Output of a DFT surrogate (not simulated directly).

Formula, Symmetry, Functional, Mean electron effective mass [electron masses]
H2Si4C4O, R-3m, ML-DFT (r2SCAN), 0.70
rhombohedral PaNb3Tl4O10F4, R3, ML-DFT (r2SCAN), 5.4
Sn2TeS3, Pm, ML-r2SCAN+rVV10, 0.45
orthorhombic NaIn(SeO3)2, Pnma, ML-DFT (r2SCAN), 0.89
orthorhombic CsKCe4Ag2S8, Cmm2, ML-r2SCAN+rVV10, 10.1
monoclinic LiTl2YBr6, P2_1/c, ML-r2SCAN+rVV10, 1.34
tetragonal CdSc2S4, I-4, "ML-r2SCAN+rVV10, without spin-orbit coupling, over all directions", 1.19
Ca5PbF12, Cmcm, ML-r2SCAN+rVV10, 1.71